# A fitted model's guesses for materials that may not exist

formula, functional, remark, threshold voltage shift [V]
amorphous SiO2/HfO2 gate stack with 75% Ac–25% Mo oxide dipole layer, ML-DFT (r2SCAN), a learned potential made the glass; this method failed a lab check; the HfO2 is largely crystalline, -0.53
amorphous SiO2/HfO2 gate stack with 50% Al–50% Pa oxide dipole layer, ML-DFT (r2SCAN), a learned potential made the glass; this method failed a lab check; the HfO2 is largely crystalline, -0.01
"amorphous SiO2/HfO2 with an oxide layer of 50% La and 50% Sr, at 10.9×10¹⁴ cations/cm²", ML-DFT (r2SCAN), a learned potential made the glass; this method failed a lab check; the HfO2 is largely crystalline, -0.96
amorphous SiO2/HfO2 gate stack with 50% Ce–50% Dy oxide dipole layer, ML-DFT (r2SCAN), a learned potential made the glass; this method failed a lab check; the HfO2 is largely crystalline, -0.44
amorphous SiO2/HfO2 gate stack with 75% Nb–25% Pb oxide dipole layer, ML-DFT (r2SCAN), a learned potential made the glass; this method failed a lab check; the HfO2 is largely crystalline, -0.36
amorphous SiO2/HfO2 gate stack with 50% Cs–50% Y oxide dipole layer, ML-DFT (r2SCAN), a learned potential made the glass; this method failed a lab check; the HfO2 is largely crystalline, -1.21
amorphous SiO2/HfO2 gate stack with 75% Ho–25% Y oxide dipole layer, ML-DFT (r2SCAN), a learned potential made the glass; this method failed a lab check; the HfO2 is largely crystalline, -0.35
amorphous SiO2/HfO2 gate stack with 75% Ge–25% Dy oxide dipole layer, ML-DFT (r2SCAN), a learned potential made the glass; this method failed a lab check; the HfO2 is largely crystalline, -0.13
amorphous SiO2/HfO2 gate stack with 50% C–50% In oxide dipole layer, ML-DFT (r2SCAN), a learned potential made the glass; this method failed a lab check; the HfO2 is largely crystalline, -0.24
amorphous SiO2/HfO2 gate stack with 50% Bi–50% Ge oxide dipole layer, ML-DFT (r2SCAN), a learned potential made the glass; this method failed a lab check; the HfO2 is largely crystalline, -0.49
amorphous SiO2/HfO2 gate stack with 75% Rb–25% Mo oxide dipole layer, ML-DFT (r2SCAN), a learned potential made the glass; this method failed a lab check; the HfO2 is largely crystalline, -1.65
amorphous SiO2/HfO2 gate stack with 50% Na–50% Gd oxide dipole layer, ML-DFT (r2SCAN), a learned potential made the glass; this method failed a lab check; the HfO2 is largely crystalline, -1.10
amorphous SiO2/HfO2 gate stack with 75% Ba–25% Ga oxide dipole layer, ML-DFT (r2SCAN), a learned potential made the glass; this method failed a lab check; the HfO2 is largely crystalline, -1.06
"amorphous SiO2/HfO2 with an oxide layer of 50% V and 50% P, at 3.6×10¹⁴ cations/cm²", ML-DFT (r2SCAN), a learned potential made the glass; this method failed a lab check; the HfO2 is largely crystalline, -0.37
a-SiO2/a-HfO2 interface with TmO_x interlayer, ML-DFT (r2SCAN), a learned potential made the glass; this method failed a lab check; the HfO2 is largely crystalline, -0.24
amorphous SiO2/HfO2 gate stack with 50% Sc–50% U oxide dipole layer, ML-DFT (r2SCAN), a learned potential made the glass; this method failed a lab check; the HfO2 is largely crystalline, -0.15
amorphous SiO2/HfO2 gate stack with 75% Ac–25% Ca oxide dipole layer, ML-DFT (r2SCAN), a learned potential made the glass; this method failed a lab check; the HfO2 is largely crystalline, -0.69
amorphous SiO2/HfO2 gate stack with 50% Sr–50% Ce oxide dipole layer, ML-DFT (r2SCAN), a learned potential made the glass; this method failed a lab check; the HfO2 is largely crystalline, -0.73
amorphous SiO2/HfO2 gate stack with 75% Nd–25% Pr oxide dipole layer, ML-DFT (r2SCAN), a learned potential made the glass; this method failed a lab check; the HfO2 is largely crystalline, -0.59
"a-SiO2/(La,Sc)Ox/a-HfO2 (interlayer with La:Sc = 50:50 and 10.9×10¹⁴ cations cm⁻²)", ML-DFT (r2SCAN), a learned potential made the glass; this method failed a lab check; the HfO2 is largely crystalline, -0.42
amorphous SiO2/HfO2 with an oxide layer of 75% La and 25% Ac, ML-DFT (r2SCAN), a learned potential made the glass; this method failed a lab check; the HfO2 is largely crystalline, -0.64
amorphous SiO2/HfO2 with an oxide layer of 50% Ce and 50% Ge, ML-DFT (r2SCAN), a learned potential made the glass; this method failed a lab check; the HfO2 is largely crystalline, -0.40
amorphous SiO2/HfO2 gate stack with 3.6×10¹⁴ cations/cm² in its TeO_x dipole layer, ML-DFT (r2SCAN), a learned potential made the glass; this method failed a lab check; the HfO2 is largely crystalline, -0.91
amorphous SiO2/HfO2 gate stack with 75% Ba–25% Sn oxide dipole layer, ML-DFT (r2SCAN), a learned potential made the glass; this method failed a lab check; the HfO2 is largely crystalline, -1.10
amorphous SiO2/HfO2 with an oxide layer of 75% Gd and 25% Zr, ML-DFT (r2SCAN), a learned potential made the glass; this method failed a lab check; the HfO2 is largely crystalline, -0.35
amorphous SiO2/HfO2 with an oxide layer of 50% Ba and 50% Li, ML-DFT (r2SCAN), a learned potential made the glass; this method failed a lab check; the HfO2 is largely crystalline, -1.20
amorphous SiO2/HfO2 with an oxide layer of 75% P and 25% Mg, ML-DFT (r2SCAN), a learned potential made the glass; this method failed a lab check; the HfO2 is largely crystalline, -0.41
amorphous SiO2/HfO2 gate stack with 75% Cs–25% Ga oxide dipole layer, ML-DFT (r2SCAN), a learned potential made the glass; this method failed a lab check; the HfO2 is largely crystalline, -1.75
amorphous SiO2/HfO2 gate stack with 75% Sr–25% Be oxide dipole layer, ML-DFT (r2SCAN), a learned potential made the glass; this method failed a lab check; the HfO2 is largely crystalline, -0.96
"a-SiO2/(Pr,Pa)Ox/a-HfO2 (interlayer with Pr:Pa = 50:50 and 3.6×10¹⁴ cations cm⁻²)", ML-DFT (r2SCAN), a learned potential made the glass; this method failed a lab check; the HfO2 is largely crystalline, -0.32
a-SiO2/a-HfO2 interface with ScO_x interlayer, ML-DFT (r2SCAN), a learned potential made the glass; this method failed a lab check; the HfO2 is largely crystalline, -0.12
amorphous SiO2/HfO2 gate stack with 75% Ho–25% Lu oxide dipole layer, ML-DFT (r2SCAN), a learned potential made the glass; this method failed a lab check; the HfO2 is largely crystalline, -0.31